Crystal & Functional & Remark & Result \\
\hline
LaAl0.25Sc0.75O3/Sr0.5Ca0.5SnO3 on SrTiO3(001) & an ML model of a dielectric-dependent hybrid + spin-orbit coupling & this method failed a lab check & valence band lineup (LaAl₀.₂₅Sc₀.₇₅O₃ measured from Sr₀.₅Ca₀.₅SnO₃) 0.84 eV \\
interface of β-Ga₂O₃ with β-AlGaO₃, coherently strained to (010)-oriented β-Al₁.₂₅Ga₀.₇₅O₃ & an ML model of a dielectric-dependent hybrid + spin-orbit coupling & this method failed a lab check & valence band lineup (β-Ga₂O₃ measured from β-AlGaO₃) 0.02 eV \\
PbHfO3/BiInO3 on LaGaO3(001) & an ML model of a dielectric-dependent hybrid + spin-orbit coupling & this method failed a lab check & valence band lineup (PbHfO₃ measured from BiInO₃) 0.05 eV \\
interface of LaAl₀.₂₅Y₀.₇₅O₃ with Sr₀.₅Pb₀.₅TiO₃, coherently strained to (001)-oriented KTaO₃ & an ML model of a dielectric-dependent hybrid + spin-orbit coupling & this method failed a lab check & valence band lineup (LaAl₀.₂₅Y₀.₇₅O₃ measured from Sr₀.₅Pb₀.₅TiO₃) -0.95 eV \\